crystal & symmetry & case & theory & remark & result \\
\hline
Cd3 S5 Zr1 & No. 12 & - & ML-r2SCAN+rVV10 & - & heat of formation -1.06 eV atom⁻¹ \\
amorphous ZrO$_2$ with a crystalline Hf$_3$VN$_4$ overlayer, interfacial oxygen 4.5 nm⁻² & - & - & ML-r2SCAN & a learned potential made the glass & unrelaxed work of separation 5.41 J m⁻² \\
CrH16C20N4O5 & Cm & - & ML-r2SCAN+rVV10, averaged at 300 K & - & mean hole effective mass m$_h$* 20.1 m₀ \\
thortveitite-structured Y$_2$Si$_2$O$_7$(111) with a Pt(111) overlayer & - & - & ML-r2SCAN+rVV10 with HSE06 band edges & - & electron injection barrier 3.35 eV \\
B1 Pt2 Zn3 & No. 191 & - & ML-r2SCAN & - & shear modulus 53 GPa \\
amorphous silicon boron oxynitride (B/(Si+B) = 0.48, N/(N+O) = 0.48) & - & - & ML-r2SCAN+rVV10 & a learned potential made the glass & volumetric mass density 2.31 g cm⁻³ \\
RhBi/Ge(001) & - & - & ML-r2SCAN with HSE06 band edges & this method failed a lab check & electron injection barrier 0.65 eV \\
Au1 Ir1 Zr1 & No. 64 & (001) face & ML-RPBE & - & DFT (RPBE) adsorption energy for C* 3.07 eV \\